Estimates only: a machine-learned model predicted what each named method would give, and no value below is a calculation or measurement. Some random noise has been added.

The segregation energy (best interface site versus semiconductor bulk, negative values favour pile-up) obtained with ML-predicted r2SCAN for a substitutional Be atom at the boundary between Ge(110) and a film of VGe2 (remark: an idealized interface) is about -0.5 eV.
Applied to an extra Ag atom between lattice sites in the interfacial region of YH2 (relaxed from COD 9009050)/Si(001) (remark: an idealized interface), ML-predicted r2SCAN gives the best-site segregation energy (interface minus semiconductor interior) as -0.8 eV.
For the energy of segregation (dopant at the optimal interface site minus dopant in the semiconductor) of Be occupying one Si site where ScNi5 meets SiGe(110) (remark: an idealized interface), ML-predicted r2SCAN yields -1.4 eV.
The ML-predicted r2SCAN data give the segregation energy (energy change on moving the dopant from inside the semiconductor to its most stable interface site) for an interface between Ti5Sn3 and Si(001) containing one Na atom in an interstitial position (remark: an idealized interface) as about -1.20 eV.
For one S atom in an interstitial position sitting between the Pt2Si (ThH2 type) film and the SiGe(110) surface (remark: an idealized interface), the minimum segregation energy (interface minus semiconductor interior, at the most favourable site) at the ML-predicted r2SCAN level of theory is -1.7 eV.
For reference, the ML-predicted r2SCAN segregation energy per dopant atom for the Ni_i defect at the a-Ga2O3/Si3Ge(001) interface (remark: an idealized interface; a learned potential made the glass) is about -0.8 eV.
For the dopant segregation energy (best interface site relative to the semiconductor interior, negative if the interface is preferred) of Cl at an interstitial site where HfSi2 meets SiGe(001) (remark: an idealized interface), ML-predicted r2SCAN yields about -4.0 eV.
